However they are worded, all statements below give machine-learned estimates of the named method's results, not calculations or measurements. Some random noise has been added.

The table lists the ML-hybrid DFT (HSE06) interstitial-to-cluster binding energy for the complex formed when an extra Au atom between lattice sites joins the dopant-decorated vacancy Al3V in diamond-cubic Ge (remark: all defects neutral) as 4.54 eV.
Here the binding energy (positive if they attract) (between neutral defects) for a pair made of magnesium at a substitutional site and interstitial nickel (Mg_Si–Ni_i) in diamond cubic Si (Fd-3m, no. 227) is given by ML-hybrid DFT (HSE06) as 2.0 eV.
For reference, the ML-hybrid DFT (HSE06) incremental binding energy (separate cluster and interstitial minus the combined complex, all neutral) for one Na atom in an interstitial position trapped by a complex of one vacancy and one N on adjoining lattice sites in diamond-cubic Ge (Fd-3m) is about 2.35 eV.
Question: For RuAl(110) deposited over 9.6 atoms/nm² of F on In₂O₃(110) (bixbyite structure) (remark: this method failed a lab check: a work of adhesion's change between two substrates), what is the impurity-modified work of separation in ML-r2SCAN+rVV10? Answer: 1.5 J/m².
For an overlayer of Sb(0001) on PdCoO₂(01-12) (delafossite type) with 8.3 atoms of B per square nanometre at the buried interface (remark: not checked against measurements), we find the ML-DFT (r2SCAN) work of adhesion (energy per area to part the interface into relaxed surfaces, leaving the impurity where the energy is lower) to be 0.03 J/m².
The ML-r2SCAN+rVV10 value of the relaxed separation energy per unit area for the Au(111)/Nb₂O₅(111) (B-type pentoxide type) interface with 1.4e15 atoms/cm² of Cl (remark: this method failed a lab check: a work of adhesion's change between two substrates) is 0.5 J/m².
The table lists the ML-DFT (r2SCAN) relaxed work of separation (impurity left on the energetically preferred surface) for the Cu(001)/B-ended TaB₂(0001) (aluminium diboride type) boundary decorated with 1.1e15 atoms/cm² of Ti (remark: not checked against measurements) as 3.9 J/m².
We report the ML-hybrid DFT (HSE06) association energy (energy cost of separating the pair) for neutral pair from neutral constituents for a carbon-for-silicon substitution next to palladium at an interstitial site (C_Si–Pd_i) in zinc-blende SiGe (No. 216, ordered alloy structure) as 0.4 eV.
For a fluorine-on-nitrogen substitution neighboring a nitrogen vacancy defect in c-boron nitride, the association energy (> 0 is attractive) for neutral pair from neutral constituents expected from ML-hybrid DFT (HSE06) is 2.26 eV.
With the ML-DFT (r2SCAN) functional, the segregation energy per atom (most stable interface position minus a position inside the semiconductor) for As at a site normally held by Si at the Si(100) face beneath a layer of Er (remark: an idealized interface) works out to -1.6 eV.
Here the dopant segregation energy (positive if the dopant prefers the semiconductor interior to every interface site) for Si on a host lattice site at the interface between NiB and Ge(110) (remark: an idealized interface) is given by ML-DFT (r2SCAN) as -0.4 eV.
Here the interfacial dopant segregation energy for the In-on-Ge substitution placed at the PtGe₂ (CaCl2 type)-on-Ge(111) interface (remark: an idealized interface) is given by ML-DFT (r2SCAN) as -0.80 eV.
Using ML-DFT (r2SCAN), we find that the interfacial work of separation for the Ba(110)/MoC(10-10) (tungsten carbide type) boundary decorated with O impurities at 9.4e14 cm⁻² (remark: not checked against measurements) is 0.11 J/m².
Note that the ML-DFT (r2SCAN) relaxed interfacial work of separation for Au(001) deposited over F at 0.20 monolayer coverage on W₂B(101) (CuAl2 type) (remark: not checked against measurements) is about 1.95 J/m².
